Estimates for ideal, clean interfaces

When Fm-3m Pt(111)/F-43m InAs(111)A is calculated with surrogate r2SCAN+rVV10 (remark: this method failed a lab check: work of separation), the work of separation is 2.7 J/m². We ran surrogate r2SCAN+rVV10 on Fm-3m Al(110)/P4/nmm LaCuOSe(102) (remark: this method failed a lab check: work of separation) and found that its work of separation is 1.2 J/m². When Ti(0001) deposited on C-terminated WC(0001) is calculated with surrogate r2SCAN+rVV10 (remark: this method has passed no lab check, and failed one on pairs that react), the work of separation is 10 J/m². When P42/mnm TaO2(100)/Fm-3m Mg2Sn(111) is calculated with surrogate r2SCAN+rVV10 (remark: this method failed a lab check: work of separation), the work of separation is 1 J/m². When Im-3m K(110)/P-4m2 Si3Ge(112) [diamond structure (110)] is calculated with surrogate r2SCAN+rVV10 (remark: this method failed a lab check: work of separation), the work of separation is 1.2 J/m². We ran surrogate r2SCAN+rVV10 on P-1 HfZrO4(001) [baddeleyite (001)] on R-3m BaGeF6(10-10) and found that its work of separation is 0.6 J/m². We ran surrogate r2SCAN+rVV10 on Pm-3m YbHg(110)/Pm-3n V3Sb(100) and found that its work of separation is 2.2 J/m². When Fm-3m Rb2PtCl6(100)/Ia-3 In2O3(100) is calculated with surrogate r2SCAN+rVV10, the work of separation is 0.4 J/m². When P63/mmc Tm(10-11)/Im-3m Nb(110) is calculated with surrogate r2SCAN+rVV10, the work of separation is 3 J/m². We ran surrogate r2SCAN+rVV10 on P63/mmc Mg(10-11) on Fm-3m CoSi2(111) and found that its work of separation is 2.1 J/m². We ran surrogate r2SCAN+rVV10 on Fd-3m LiGa(100)/Pm-3m HfIr3(100) and found that its work of separation is 4.1 J/m². When I4/mcm CuAl2(110) on F-43m ZnTe(110) is calculated with surrogate r2SCAN+rVV10 (remark: this method failed a lab check: work of separation), the work of separation is 0.8 J/m². We ran surrogate r2SCAN+rVV10 on P6322 Ni3N(0001)/P63/mmc Sc2O2S(0001) (remark: this method failed a lab check: work of separation) and found that its work of separation is 1.4 J/m². We ran surrogate r2SCAN+rVV10 on P63/mmc Zn(10-10) on I-42d CuInTe2(103) (remark: this method failed a lab check: work of separation) and found that its work of separation is 0.9 J/m². We ran surrogate r2SCAN+rVV10 on Fm-3m Ca(111)/R-3m B13C2(01-12) and found that its work of separation is 3 J/m². We ran surrogate r2SCAN+rVV10 on Fm-3m Cu(111)/R-3m NaHoS2(0001) (remark: this method failed a lab check: work of separation) and found that its work of separation is 0.4 J/m².